Learned estimates of DFT results for real and hypothetical materials (not first-principles results).

When Sn₂PO₄F in Ama2 is calculated with ML-r2SCAN, the largest shear piezoelectric strain coefficient is 28.7 pC/N. We ran ML-r2SCAN on Ag₂SrSiTe₂S₂ in C2 and found that its largest shear piezoelectric strain coefficient is 54 pC/N. We ran ML-r²SCAN+U and HSE06 on TiScSbO₆ in P312 and found that its largest shear piezoelectric strain coefficient is 3.32 pC/N. When AcO₄N in Aem2 is calculated with ML-r²SCAN+rVV10 and r²SCAN, the largest shear piezoelectric strain coefficient is 9.7 pC/N. When MgCdInAgS4 in I4mm is calculated with ML-r2SCAN, the largest shear piezoelectric strain coefficient is 13.0 pC/N. When MgSr₂As₂ in Cmc2₁ is calculated with ML-r²SCAN+rVV10 and r²SCAN, the largest shear piezoelectric strain coefficient is 18.4 pC/N. We ran ML-r²SCAN+rVV10 and r²SCAN on Cd₄TeSeS₂ in P1 and found that its largest shear piezoelectric strain coefficient is 11.2 pC/N. When langasite-type barium tantalum gallium silicate is calculated with ML-r²SCAN+U and HSE06, the largest shear piezoelectric strain coefficient is 10.1 pC/N. When Mo₃TiS₈ in P-6m2 is calculated with ML-r²SCAN+rVV10 and r²SCAN, the largest shear piezoelectric strain coefficient is 1.29 pC/N. When lithium trivanadate in Cm is calculated with ML-r²SCAN+U and HSE06, the largest shear piezoelectric strain coefficient is 38 pC/N. When WNiDyLiO₆ in P2₁ is calculated with ML-r²SCAN+U and HSE06, the largest shear piezoelectric strain coefficient is 9.4 pC/N. We ran ML-r2SCAN on Fr4SrCdPo4 in I222 and found that its largest shear piezoelectric strain coefficient is 21.2 pC/N. We ran ML-r²SCAN+rVV10 and PBEsol+U on FeGa2O3S in P1 and found that its largest shear piezoelectric strain coefficient is 9.2 pC/N. When RhGaBe₃O₆ in R3m is calculated with ML-r2SCAN, the largest shear piezoelectric strain coefficient is 1.29 pC/N. When Cd₃AgPS₆ in Cc is calculated with ML-r2SCAN, the largest shear piezoelectric strain coefficient is 16.8 pC/N. We ran ML-r2SCAN on MgAgYF₆ in P4₂nm and found that its largest shear piezoelectric strain coefficient is 2.48 pC/N. When NbCrNiSrO₆ in Pc is calculated with ML-r²SCAN+U and HSE06, the largest shear piezoelectric strain coefficient is 4.7 pC/N. When Er₂P₄O₁₃ in C222₁ is calculated with ML-r2SCAN, the largest shear piezoelectric strain coefficient is 1.30 pC/N. When zinc-blende thallium phosphide is calculated with ML-r2SCAN, the largest shear piezoelectric strain coefficient is 1.97 pC/N. When GdCoSeO₆ in P312 is calculated with ML-r²SCAN+U, the largest shear piezoelectric strain coefficient is 5.6 pC/N. When SnAg₂SrSe₂S₂ in C2 is calculated with ML-r2SCAN, the largest shear piezoelectric strain coefficient is 28.5 pC/N. When VCdSbO₆ in P4₂nm is calculated with ML-r²SCAN+U and HSE06, the largest shear piezoelectric strain coefficient is 13.6 pC/N. We ran ML-r²SCAN+U and HSE06 on Lu2Mn2S7 in P1 and found that its largest shear piezoelectric strain coefficient is 18.9 pC/N. We ran ML-r2SCAN on strontium borophosphate in P3₂21 and found that its largest shear piezoelectric strain coefficient is 4.4 pC/N. We ran ML-r2SCAN on cuprous tetrachloroaluminate in Cmc2₁ and found that its largest shear piezoelectric strain coefficient is 13.2 pC/N. We ran ML-r²SCAN+U and HSE06 on WNiSmNaO₆ in P2₁ and found that its largest shear piezoelectric strain coefficient is 6.6 pC/N. When AgSc3P2Se2 in P-4m2 is calculated with ML-r2SCAN, the largest shear piezoelectric strain coefficient is 5.9 pC/N. We ran ML-r²SCAN+rVV10 and r²SCAN on SnLaSrI in R3m and found that its largest shear piezoelectric strain coefficient is 7.6 pC/N. We ran ML-r²SCAN+rVV10 and r²SCAN on PtP₂O₆ in C2 and found that its largest shear piezoelectric strain coefficient is 8.1 pC/N. We ran ML-r2SCAN on ZnMgGeO₄ in P4₁22 and found that its largest shear piezoelectric strain coefficient is 0.217 pC/N. We ran ML-r2SCAN on RhKSiS₄ in P2₁ and found that its largest shear piezoelectric strain coefficient is 9.9 pC/N. We ran ML-r2SCAN on Be4Nb6O19 in I23 and found that its largest shear piezoelectric strain coefficient is 19.8 pC/N.